Machine-learning estimates, not calculations

low quartz (SiO2), selenium–tin complex (Se_O–Sn_Si) | surrogate DFT-HSE06 (remark: shallow levels aren't counted) | trap level E_t − E_v (0/1-): 6.01 eV
monoclinic HfO2, vacancy–lithium complex (Vac_O–Li_i) | ML-predicted DFT-HSE06 (remark: shallow levels aren't counted) | trap level E_t − E_v (0/1-): 5.16 eV